# Predictions of a model fitted to DFT for known or invented materials

[ML-r²SCAN] Mg solute in hcp Co at 750 K: grain boundary segregation free energy = -0.5 eV
[ML-r²SCAN] solid solution of mercury in copper at a temperature of 750 K: grain boundary segregation free energy = -0.5 eV
[ML-r²SCAN] solid solution of calcium in platinum at a temperature of 900 K: grain boundary segregation free energy = -0.7 eV
[ML-r²SCAN] solid solution of lanthanum in aluminum at a temperature of 700 K: grain boundary segregation free energy = -1.8 eV
[ML-r²SCAN] Pd solute in hcp Co at 650 K: grain boundary segregation free energy = -0.3 eV
[ML-r²SCAN] Sb in Cu at 700 K: grain boundary segregation free energy = -0.7 eV
[ML-r²SCAN] Tl solute in hcp Co at 550 K: grain boundary segregation free energy = -0.8 eV
[ML-r²SCAN] solid solution of cobalt in rhodium at a temperature of 600 K: grain boundary segregation free energy = -0.2 eV
[ML-r²SCAN] solid solution of silicon in cobalt at a temperature of 900 K: grain boundary segregation free energy = -0.3 eV
[ML-r²SCAN] solid solution of gold in titanium at a temperature of 600 K: grain boundary segregation free energy = -0.3 eV
[ML-r²SCAN] solid solution of arsenic in copper at a temperature of 900 K: grain boundary segregation free energy = -0.6 eV
[ML-r²SCAN] solid solution of tellurium in nickel at a temperature of 900 K: grain boundary segregation free energy = -0.9 eV